Estimates for ideal, clean interfaces

Formula  Functional  Remark  Result
P213 PtAl(100) on Cmcm Fe3Al2Si4(010)  surrogate r2SCAN+rVV10  -  work of interfacial separation 2.67 J m⁻²
orthorhombic InS (101)/chalcopyrite MgGeAs2 (100)  surrogate r2SCAN+rVV10  -  work of interfacial separation 0.77 J m⁻²
cubic ZrN (100)/tetragonal NbP (101)  surrogate r2SCAN+rVV10  -  work of interfacial separation 2.21 J m⁻²
orthorhombic YSi (001)/cubic SrMg (100)  surrogate r2SCAN+rVV10  -  work of interfacial separation 1.62 J m⁻²
cubic ThN (100)/cubic Laves phase YNi2 (111)  surrogate r2SCAN+rVV10  -  work of interfacial separation 2.23 J m⁻²
cubic LaSb (100)/rhombohedral CdCl2 (0001)  surrogate r2SCAN+rVV10  this method failed a lab check: work of separation  work of interfacial separation 0.24 J m⁻²
tetragonal Zr2Si (001)/tetragonal InGaSb2 (100) [zincblende (110)]  surrogate r2SCAN+rVV10  this method failed a lab check: work of separation  work of interfacial separation 2.34 J m⁻²
I4/m Zr5Te4(100) on Fd-3m LaMg2(110)  surrogate r2SCAN+rVV10  -  work of interfacial separation 1.06 J m⁻²
hexagonal Tb (0001)/trigonal Ta2C (01-11)  surrogate r2SCAN+rVV10  -  work of interfacial separation 3.11 J m⁻²
Ir (111)/CrB-type VB (101)  surrogate r2SCAN+rVV10  this method has passed no lab check, and failed one on pairs that react  work of separation (WoS) 4.65 J m⁻²
B2 VTc (110)/trigonal SrMg2As2 (10-11)  surrogate r2SCAN+rVV10  this method failed a lab check: work of separation  work of interfacial separation 1.6 J m⁻²
cubic Co2MnSi (111)/orthorhombic BaI2 (001)  surrogate r2SCAN+rVV10  this method failed a lab check: work of separation  work of interfacial separation 0.86 J m⁻²